According to ML-r2SCAN+rVV10, amorphous Zn82Al18 oxide (remark: a learned potential made the glass) has a Young's modulus of elasticity of 93 GPa.
At the ML-r2SCAN level, amorphous Ti59Ni41 (remark: a learned potential made the glass; the modulus is about 15% above a fully relaxed glass's) shows a Young's modulus of elasticity of 104 GPa.